Estimates for ideal, clean interfaces

When cubic ScPt3(100) on trigonal Sm2O2S(0001) is calculated with estimated r2SCAN+rVV10 (remark: this method failed a lab check: work of separation), the work of interfacial separation is 1.77 J/m2. We ran estimated r2SCAN+rVV10 on rhombohedral Bi4Se3(0001) on cubic HfRu(100) and found that its work of interfacial separation is 2.89 J/m2. When cubic ZnS(110) on cubic MgSe2(100) is calculated with estimated r2SCAN+rVV10, the work of interfacial separation is 0.4 J/m2. We ran estimated r2SCAN+rVV10 on trigonal CaI2(0001) on cubic GaN(100) and found that its work of interfacial separation is 0.24 J/m2.